Te₅₅Ge₂₃Sb₂₂ glass was studied in ML-r2SCAN+rVV10 (remark: a learned potential made the glass), where its density equals 5.71 g/cm³.
Within ML-r2SCAN+rVV10, amorphous Fe70Ti15Al8B7 oxide (remark: a learned potential made the glass) is found to have a density of 4.57 g/cm³.
Within ML-r2SCAN, non-crystalline Ti₆₄W₂₂B₁₄ (remark: a learned potential made the glass) is found to have a density of 7.86 g/cm³.
Si₀.₇₇Mg₀.₂₃O₀.₅₆N₀.₈₁ glass was studied in ML-r2SCAN+rVV10 (remark: a learned potential made the glass), where its density equals 2.87 g/cm³.
Within ML-r2SCAN, non-crystalline Fe₆₂B₃₀Cr₈ (remark: a learned potential made the glass) is found to have a density of 7.07 g/cm³.
Within ML-r2SCAN+rVV10, In₂O₃-Y₂O₃-SnO₂ glass (molar ratio 76.4:12.3:11.3) (remark: a learned potential made the glass) is found to have a density of 6.65 g/cm³.
Within ML-r2SCAN, non-crystalline Fe₅₅Co₂₅B₁₆Ta₄ (remark: a learned potential made the glass) is found to have a density of 8.35 g/cm³.
In₂O₃-ZnO-SiO₂ glass (molar ratio 50.4:36.1:13.5) was studied in ML-r2SCAN+rVV10 (remark: a learned potential made the glass), where its density equals 6.26 g/cm³.
Within ML-r2SCAN+rVV10, Te₅₅Se₂₆Sb₁₀As₉ glass (remark: a learned potential made the glass) is found to have a density of 5.42 g/cm³.
Al₂O₃-SiO₂-HfO₂ glass (molar ratio 49.3:25.4:25.4) was studied in ML-r2SCAN+rVV10 (remark: a learned potential made the glass), where its density equals 4.33 g/cm³.
B₂O₃-doped Bi₂O₃ glass (15 mol% B₂O₃) was studied in ML-r2SCAN+rVV10 (remark: a learned potential made the glass), where its density equals 7.97 g/cm³.
Si₀.₅₈Mg₀.₃₃Y₀.₀₉O₁.₁N₀.₃₅ glass was studied in ML-r2SCAN+rVV10 (remark: a learned potential made the glass), where its density equals 3.07 g/cm³.
Within ML-r2SCAN+rVV10, Al₂O₃-La₂O₃-HfO₂ glass (molar ratio 34.2:32.5:33.3) (remark: a learned potential made the glass) is found to have a density of 5.88 g/cm³.
In₂O₃-SnO₂-Al₂O₃-ZnO glass (molar ratio 34.8:43.5:10.1:11.6) was studied in ML-r2SCAN+rVV10 (remark: a learned potential made the glass), where its density equals 6.30 g/cm³.
Within ML-r2SCAN, Ti₅₄B₂₇P₁₉ glass (remark: a learned potential made the glass) is found to have a density of 4.46 g/cm³.
B₂O₃-SrO glass (molar ratio 41.8:58.2) was studied in ML-r2SCAN+rVV10 (remark: a learned potential made the glass), where its density equals 3.44 g/cm³.